README: all listed values are machine-learned estimates of what the stated method would give and should not be cited as calculations or measurements. Some random noise has been added.

If ML-estimated HSE06 is used for a pair made of a Ga-for-Ce substitution and a Fe interstitial defect in fluorite CeO$_{2}$, the resulting E$_{b}$ (isolated defects minus complex) for neutral defects is 2.9 eV.
The table lists the ML-estimated HSE06 binding energy (positive if they attract) (between neutral defects) for Sb on O's site next to Te on O's site in α-quartz SiO2 (P3221) as 0.3 eV.
In the case of the scandium–hafnium complex (Sc_In–Hf_i) in zinc-blende InP, the pair binding energy (positive = bound) for neutral defects from ML-estimated HSE06 is 0.6 eV.
At the ML-estimated HSE06 level, the binding energy (positive if they attract) (between neutral defects) for Pt on Al's site next to interstitial vanadium in wurtzite AlN (P63mc) is 4.5 eV.
For the pair binding energy (isolated defects minus complex) for neutral pair from neutral constituents of Bi on O's site next to interstitial Zn in theta-Al2O3 (C2/m), ML-estimated HSE06 yields about 2.26 eV.
Density functional theory with ML-estimated HSE06 puts the binding energy (positive if they attract) (between neutral defects) for a vacancy of Cd next to interstitial vanadium in zinc-blende CdTe (F-43m) at 4.06 eV.
